Estimates for ideal, clean interfaces

tetragonal Zr$_3$Te(100) covered by tetragonal MoO$_2$(001) by ML-estimated r2SCAN+rVV10 => work of separation 2.9 J/m²
orthorhombic Y$_3$Ge$_4$(001) covered by cubic YSe(100) by ML-estimated r2SCAN+rVV10 => work of separation 1.2 J/m²
B2 HoRh(111) covered by rhombohedral B$_{13}$C$_2$(0001) by ML-estimated r2SCAN+rVV10 => work of separation 4.1 J/m²
tetragonal TiAlN$_2$(001) [rock salt (100)] covered by orthorhombic Ag$_3$Sn(100) by ML-estimated r2SCAN+rVV10 => work of separation 1.7 J/m²
C49 ZrSi$_2$(010) covered by hexagonal WC(10$\bar{1}$0) by ML-estimated r2SCAN+rVV10 => work of separation 4 J/m²
cubic BaF$_2$(111) covered by bcc Mo(100) by ML-estimated r2SCAN+rVV10 (remark: this method failed a lab check: work of separation) => work of separation 0.9 J/m²
rhombohedral Sr$_2$NI(0001) covered by cubic Si(111) by ML-estimated r2SCAN+rVV10 => work of separation 0.5 J/m²
I4/mcm Ta2Ni(211) on Fm-3m TbTe(100) by ML-estimated r2SCAN+rVV10 => work of separation 2.2 J/m²
I4/mmm MoSi2(101) on Fd-3m ScNi2(111) by ML-estimated r2SCAN+rVV10 => work of separation 4.3 J/m²
Fm-3m CaF2(110) on P21/m HfSe3(001) by ML-estimated r2SCAN+rVV10 => work of separation 0.3 J/m²
hexagonal C(0001) covered by cubic LaSe(100) by ML-estimated r2SCAN+rVV10 => work of separation 0.5 J/m²
F-43m ZnS(111)A on P-3m1 Pr2O3(0001) by ML-estimated r2SCAN+rVV10 => work of separation 1.2 J/m²
Pm-3m HoRh(110) on P63mc PbI2(0001) [4H polytype] by ML-estimated r2SCAN+rVV10 (remark: this method failed a lab check: work of separation) => work of separation 1 J/m²
CsCl-type TbZn(110) covered by cubic NbO(100) by ML-estimated r2SCAN+rVV10 => work of separation 2.8 J/m²
tetragonal Ti$_4$O$_5$(100) covered by trigonal HfTe$_2$(0001) by ML-estimated r2SCAN+rVV10 => work of separation 1.3 J/m²
P-6m2 WN(10-10) on Pbcn V2C(110) by ML-estimated r2SCAN+rVV10 => work of separation 3.8 J/m²